Machine-learning estimates, not calculations

With estimated r2SCAN+rVV10, we obtain for P-6m2 TaN(11-20) on P-62m Pt2Ge(10-10) an interfacial work of separation of 3.46 J/m².
Calculations on a film of I4/mmm Mn₂Au(001) on F4̄3m aluminum antimonide (110) with estimated r2SCAN+rVV10 (remark: this method failed a lab check: work of separation) yield an interfacial work of separation of 2.04 J/m².
With estimated r2SCAN+rVV10, we obtain for Fm-3m Pb(100) on R32 Ni3Se2(10-11) an interfacial work of separation of 0.87 J/m².
With estimated r2SCAN+rVV10, we obtain for a film of Pm3̄m ZrIr₃(111) on P6₃mc molybdenum mononitride (112̄0) an interfacial work of separation of 4.43 J/m².